Throughout this document, values are a machine-learned model's estimates of what the named functional would produce, not calculations or measurements. Some random noise has been added.

For reference, the ML-estimated r2SCAN meta-GGA relaxed interfacial work of separation for Cd (0001) bonded to B-terminated aluminium diboride-type ZrB2 (0001) with 8.7e14 atoms/cm² of Cl in between (remark: not checked against measurements) is 0.1 J m-2.
Going by ML-estimated r2SCAN+rVV10, the work of separation (relaxed separated slabs minus the joined interface, per unit area, with the impurity on its preferred side) for the CuAu (101)/rock salt-type NaF (001) stack with C at 8.8 atoms per nm² between the layers (remark: this method failed a lab check: a work of adhesion's change between two substrates) should be about 0.5 J m-2.
Property: relaxed work of separation; system: the TiAl (101)/fluorite-type NiSi2 (111) interface with a sheet density of 9.0e14 B atoms per cm² (remark: this method has passed no lab check, and failed one on pairs that react); ML-estimated r2SCAN+rVV10 value: about 2.7 J m-2.
Modelling Au (001) on scheelite-type HfGeO4 (001) with 13.6 Si atoms per square nanometre between them (remark: not checked against measurements) with ML-estimated r2SCAN meta-GGA, one finds that the film-substrate work of separation (including relaxation, with the impurity remaining on the surface where it is more stable) is about 0.9 J m-2.
Within ML-estimated r2SCAN+rVV10, the work of separation (relaxed separated slabs minus the joined interface, per unit area, with the impurity on its preferred side) for the Nb (110)/S-terminated 211 MAX-type Ti2SC (0001) junction incorporating 7.9 F atoms per square nanometre (remark: this method has passed no lab check, and failed one on pairs that react) comes to 0.4 J m-2.
When Al-terminated 211 MAX-type V2AlC (0001) coated with Ca (111), with 8.6 atoms/nm² of Cl at the boundary (remark: this method has passed no lab check, and failed one on pairs that react) is treated with ML-estimated r2SCAN+rVV10, the relaxed separation energy per unit area is about 0.85 J m-2.
Question: For a layer of Ag (111) on a substrate of B-type pentoxide-type Nb2O5 (111) with H at a dose of 1.2e15 cm^-2 sandwiched between them (remark: not checked against measurements), what is the relaxed film-substrate work of separation in ML-estimated r2SCAN meta-GGA? Answer: about 0.31 J m-2.
The table lists the ML-estimated r2SCAN+rVV10 interfacial work of separation (both surfaces relaxed, impurity retained by the one that binds it more strongly) for bixbyite-type Y2O3 (110) coated with Ir (001), with 8.8 H atoms per square nanometre at the boundary (remark: this method failed a lab check: a work of adhesion's change between two substrates) as 1.4 J m-2.
The ML-estimated r2SCAN+rVV10 result for the relaxed separation work of an overlayer of K (110) on B-terminated CuAl2-type Ta2B (001) with 2.00 ML of N at the buried interface (remark: this method has passed no lab check, and failed one on pairs that react) is 1.8 J m-2.
Property: work of separation after relaxation; system: a film of Fe (110) on BaO-terminated cubic perovskite-type BaTiO3 (001) with a sheet density of 1.2e15 C atoms per cm² at the interface (remark: not checked against measurements); ML-estimated r2SCAN meta-GGA value: 0.4 J m-2.
This section concerns delafossite-type PtCoO2 (01-12) covered first with O at 8.1 atoms per nm² and then with Ag (001) (remark: this method has passed no lab check, and failed one on pairs that react), whose relaxed adhesion energy (work per area to split the interface, minimized over which surface keeps the impurity) in ML-estimated r2SCAN+rVV10 is 2.0 J m-2.
System: Al2O3 (0001) (corundum type) coated with Rh (111), with a sheet density of 2.6e14 H atoms per cm² at the boundary (remark: not checked against measurements); functional: ML-estimated r2SCAN meta-GGA; work of separation (relaxed separated slabs minus the joined interface, per unit area, with the impurity on its preferred side): about 0.92 J m-2.
Using ML-estimated r2SCAN+rVV10, we find that the relaxed interfacial work of separation for a film of NiAl (110) on K-terminated cubic perovskite-type KMgF3 (001) with 5.3 atoms/nm² of C at the interface (remark: this method failed a lab check: a work of adhesion's change between two substrates) is 0.4 J m-2.
Estimated work of separation for pseudobrookite-type Ta3N5 (011) coated with Cu (111), with 5.3 atoms of Cl per square nanometre at the boundary (remark: not checked against measurements) (ML-estimated r2SCAN meta-GGA): 0.5 J m-2.
In the ML-estimated r2SCAN meta-GGA description of Y (0001) on Mo-terminated CuAl2-type Mo2B (001) with S at 1.38 monolayer coverage where the two meet (remark: not checked against measurements), the relaxed separation work (lower of the values for leaving the impurity on the film or on the substrate) is about 1.3 J m-2.
Method: ML-estimated r2SCAN+rVV10; property: work of adhesion (energy per area to part the interface into relaxed surfaces, leaving the impurity where the energy is lower); structure: Sn (100) on rock salt-type LiF (001) with 12.7 atoms of O per square nanometre between them (remark: this method failed a lab check: a work of adhesion's change between two substrates); value: 0.2 J m-2.
Checked the ML-estimated r2SCAN meta-GGA relaxed work of separation (impurity left on the energetically preferred surface) for Ti (0001) on rock salt-type HfC (001) with 0.20 ML of C where the two meet (remark: not checked against measurements) and got 3.1 J m-2.
